Estimates, from a fitted model

Sb2S2.5O0.5 possesses an ML-estimated polycrystalline bulk modulus of 31.1 GPa.
Just to confirm, the room-temperature ML-estimated bulk modulus of Cd0.9672As0.025Bi0.0166Se0.9912 is 51 GPa.
Inset: Ca0.93Fe0.07O; ML-estimated bulk modulus = 126 gigapascals.